These calculated values have been blurred a little, so none is exact.

In approximate HSE06, the interfacial segregation energy (Si bulk reference) associated with Na_i at the Si/Si0.75Ge0.25(001) heterointerface (2D concentration of 1.66×10¹⁴ atoms per cm²) (remark: the alloy is an ordered stand-in) is -0.17 eV.
For a system consisting of Mg incorporated on Ge or Si sites at the boundary between the Ge layer and the underlying Si(001) (2D concentration of 1.69×10¹⁴ atoms per cm²), the approximate r2SCAN interfacial segregation energy (Ge bulk reference) is 0.1 eV.
Q: What is the approximate HSE06 interfacial segregation energy (Si bulk reference) for an interstitial O atom at the Si0.75Ge0.25-on-Si(001) interface (2D concentration of 1.69×10¹⁴ atoms per cm²) (remark: the alloy is an ordered stand-in; a nearly equal site gives another shift)? A: -0.08 eV.
With exchange and correlation described by approximate r2SCAN, the energy of segregation to the interface from within Si0.5Ge0.5 for Tl replacing Ge or Si at the interface between Si0.5Ge0.5 and the Si(110) substrate (2D concentration of 1.19×10¹⁴ atoms per cm²) (remark: the alloy is an ordered stand-in) is 0.04 eV.
Note on an interstitial Cu atom at the Si0.75Ge0.25-on-Si(110) interface (2D concentration of 1.19×10¹⁴ atoms per cm²) (remark: the alloy is an ordered stand-in): energy of segregation to the interface from within Si0.75Ge0.25 with approximate r2SCAN is -0.13 eV.
For an interstitial Li atom at the Si0.5Ge0.5-on-Si(001) interface (2D concentration of 1.69×10¹⁴ atoms per cm²) (remark: the alloy is an ordered stand-in), the energy of segregation to the interface from within Si0.5Ge0.5 expected from approximate r2SCAN is about 0.04 eV.
Approximate r2SCAN predicts the energy of segregation to the interface from within In0.5Al0.5As for Sn substituting for Al or In at the In0.5Al0.5As/InP(001) interface (2D concentration of 0.72×10¹⁴ atoms per cm²) to be -0.06 eV.
If you need the energy of segregation to the interface from within In0.5Ga0.5As for the In0.5Al0.5As/In0.5Ga0.5As(001) heterojunction with an interfacial F interstitial (2D concentration of 1.44×10¹⁴ atoms per cm²), approximate r2SCAN gives -0.59 eV.
Density functional theory with approximate HSE06 puts the energy of segregation to the interface from within Si0.75Ge0.25 for N replacing Ge or Si at the interface between Si0.75Ge0.25 and the Si(110) substrate (2D concentration of 1.19×10¹⁴ atoms per cm²) (remark: another sort of site lies lower; the alloy is an ordered stand-in) at about 0.07 eV.
The approximate HSE06 value of the energy of segregation to the interface from within GaAs for Zn substituting for Al or Ga at the Al0.5Ga0.5As/GaAs(001) interface (2D concentration of 1.56×10¹⁴ atoms per cm²) is about -0.04 eV.
Evaluating the energy of segregation to the interface from within Si0.25Ge0.75 for the Ge/Si0.25Ge0.75(001) heterojunction with an interfacial Ge or Si atom replaced by Se (2D concentration of 1.59×10¹⁴ atoms per cm²) (remark: the alloy is an ordered stand-in) with approximate r2SCAN gives about -0.1 eV.
Method: approximate r2SCAN; property: energy of segregation to the interface from within GaAs; structure: Fe in place of Ga or In at the interface of In0.25Ga0.75As on GaAs(001) (1.56×10¹⁴ per cm²); value: 0.0 eV.
For the interfacial segregation energy (Si bulk reference) of an interstitial Na atom at the Si0.75Ge0.25-on-Si(001) interface (2D concentration of 0.84×10¹⁴ atoms per cm²) (remark: the alloy is an ordered stand-in), approximate r2SCAN yields about -0.1 eV.
